Estimates for ideal, clean interfaces

- orthorhombic Ag3Sn(100)/rhombohedral RbSmO2(0001): ML-estimated r²SCAN+rVV10 (remark: this method failed a lab check: work of separation) work of separation (WoS) 0.4 J/m2
- hexagonal YB2(11-20)/monoclinic Ba2Bi2O5(10-1): ML-estimated r²SCAN+rVV10 (remark: this method failed a lab check: work of separation) work of separation (WoS) 1.8 J/m2
- tetragonal SrGa4(112)/cubic LiH(100): ML-estimated r²SCAN+rVV10 (remark: this method failed a lab check: work of separation) work of separation (WoS) 0.6 J/m2
- tetragonal ZnIn2Te4(100)/cubic GaSb(100): ML-estimated r²SCAN+rVV10 work of separation (WoS) 1.1 J/m2